Y5SiBi4 [I4/m] / ML-r2SCAN+rVV10 / ωp: 2.78 eV